Estimated by a model fitted to DFT

With ML-predicted r2SCAN+rVV10, we obtain for the hexagonal Re(0001)/orthorhombic NiSi(001) interface an ideal work of separation of 4.17 J/m^2.
Calculations on the orthorhombic Cr3C2(001)/tetragonal WO3(001) interface with ML-predicted r2SCAN+rVV10 (remark: this method failed a lab check: work of separation) yield an ideal work of separation of 1.78 J/m^2.
Calculations on the cubic ErAs(100)/cubic TiN(100) interface with ML-predicted r2SCAN+rVV10 yield an ideal work of separation of 1.06 J/m^2.
With ML-predicted r2SCAN+rVV10, we obtain for Im-3m Ta(100) on I41/a BaAu2O4(100) (remark: this method failed a lab check: work of separation) an ideal work of separation of 5.21 J/m^2.
With ML-predicted r2SCAN+rVV10, we obtain for the tetragonal Ti5Si4(001)/cubic V3Ge(100) interface an ideal work of separation of 4.61 J/m^2.
With ML-predicted r2SCAN+rVV10, we obtain for I4/mmm MoSi2(001) on Im-3m V(100) an ideal work of separation of 4.47 J/m^2.
With ML-predicted r2SCAN+rVV10, we obtain for the cubic Pd13Te3(100)/tetragonal CrO2(100) interface an ideal work of separation of 1.58 J/m^2.
With ML-predicted r2SCAN+rVV10, we obtain for the tetragonal In(101)/tetragonal Mo2B(001) interface an ideal work of separation of 2.93 J/m^2.